Estimated by a model fitted to DFT

## AlN (P63mc), Cd on interstitial sites, q = +2, wurtzite
ML-estimated HSE06 results
long-range migration barrier: 0.93 eV

## silicon, Au on Si's site next to Ti on Si's site
ML-predicted HSE06 results
remark: shallow levels aren't counted
depth of the 0/-1 level below the CBM: 0.52 eV